Machine-learning estimates for possibly hypothetical materials (not simulated directly).

B2(Pt3H2O6)3·6H2O (#155)
functional: ML-r2SCAN+rVV10 and HSE06
static k value: 7.4

AsS2O7 (P21)
functional: ML-DFT (r2SCAN)
static k value: 9.2

ZnSiTeO6 (#149)
functional: ML-r2SCANh
static k value: 11.5

In2AlSbSe3 (#8)
functional: ML-r2SCAN and r2SCAN+rVV10
static k value: 11.6

C9H13NO6S (#4)
functional: ML-r2SCAN and r2SCAN+rVV10
static k value: 3.84

SrMnGe (P4/nmm)
functional: ML-r2SCAN+U and HSE06
static k value: 20.8

Al5BiP4 (#9)
functional: ML-r2SCAN and r2SCAN+rVV10
static k value: 11.0

BaTi3Cd2F18 (#148)
functional: ML-r2SCAN+U and HSE06
static k value: 9.0

RaCaHfO3(CN2) (#1)
functional: ML-PBE0
static k value: 14.6

Ba2IrSbO6 (#148)
functional: ML-DFT (r2SCAN)
static k value: 18.7

NiTi11O24 (#51)
functional: ML-r2SCAN+U and HSE06
static k value: 109

RaLaBi3Te2O11 (P-6c2)
functional: ML-DFT (r2SCAN)
static k value: 26.9